| formula | space group | case | functional | remark | result |
|---|---|---|---|---|---|
| BaMg12Zn3O16 | C2 | - | ML-DFT-HSE06 | - | estimated energy gap 4.4 eV |
| Ba2GaTaO6 | Fm-3m | substitutional potassium impurity at the barium site | ML-DD-RSH-CAM | further charges may be stable | acceptor level (0/−) above E_v 1.2 eV |
| Rb2Hg3Br8 | C2/m | - | ML-r2SCAN+rVV10 | - | incompressibility 13 GPa |
| Rb2GeO2S | P-1 | (001) surface plane, from the bulk band edges | ML-DFT-HSE06 | - | valence band maximum below the vacuum level 5.0 eV |
| HgBe3I8 | Cc | - | ML-DFT-HSE06 | - | estimated energy gap 3.3 eV |
| amorphous Sn33Sb56Si11 | - | - | ML-DFT-r2SCAN | a learned potential made the glass | low-frequency dielectric constant 30 |
| Ag2CdSnSe3Te | Cm | - | ML-DFT-r2SCAN | - | estimated energy gap 0.1 eV |
| Li4Rh | I4/m | - | ML-DFT-r2SCAN | - | free-carrier plasma frequency 4.4 eV |
| film of Al(001) on fluorite-type PbF2(111) | - | - | ML-r2SCAN+rVV10 with HSE06 band edges | - | n-type Schottky barrier height 1.8 eV |
| Co9Sn3Si16B2O50 | P1 | - | ML-r2SCAN+U+rVV10 | - | incompressibility 59 GPa |
| Mg21B7SbN22 | C2/c | (010) surface | ML-DFT-r2SCAN | - | valence band maximum below the vacuum level 3.5 eV |
| Rb2Mg2Te3 | C2/c | - | ML-DFT-HSE06 | - | estimated energy gap 2.9 eV |